Predictions of a model fitted to DFT for known or invented materials

lanthanum tungsten nitride (P2₁/m, #11) was studied in ML-r2SCAN, where its static dielectric constant equals 24.7.
Within ML-r2SCAN+rVV10, C₁₀H₈N₂O₃S (P-1, #2) is found to have a mean electron effective mass of 6.9 electron masses.
Within ML-r2SCAN+rVV10 with HSE06 band edges, Fm-3m MgO(100) on Fm-3m Rb2TeCl6(110) is found to have a valence offset (film less substrate) of 0.85 eV.
Within ML-r2SCAN+rVV10 with HSE06 band edges, Cl on the O site in αII-oxovanadium(V) phosphate (remark: further charges may be stable) is found to have a transition level above valence band (+1/0) of 1.70 eV.